Values estimated by a neural network for possibly hypothetical materials (not calculations):

CdSe/In0.9375Ga0.0625P0.625Sb0.375 on ZnTe(110); ML-HSE06+SOC (remark: this method failed a lab check); conduction band offset (In₀.₉₃₇₅Ga₀.₀₆₂₅P₀.₆₂₅Sb₀.₃₇₅ relative to CdSe): 0.14 eV
SrBiMnSbO₆ [No. 7]; ML-DFT (r2SCAN); ΔHf: -1.99 eV atom⁻¹
Ba₃Te₂Se₉ [No. 194]; ML-DFT (r2SCAN); high-frequency dielectric constant: 9.7
KCsGa₂Te₃ [No. 12]; ML-r²SCAN+rVV10; ΔHf: -0.86 eV atom⁻¹
double-layer CaPS₃; ML-r²SCAN+rVV10 (remark: this method failed a lab check); energy per unit area required to separate the layers: 0.203 J m⁻²
Sr₄Zr₃O₁₀ [No. 61]; ML-hybrid DFT (HSE06); ε(0): 32.7
bcc Li(111)/trigonal ZrTe₂(0001) stack; ML-r²SCAN+rVV10 (remark: this method failed a lab check); work per unit area to separate the interface into two free surfaces: 1.26 J m⁻²
Bi₈Sb₅TeP₂S₂ [No. 35]; ML-r²SCAN+rVV10; modulus of rigidity (G): 16.5 GPa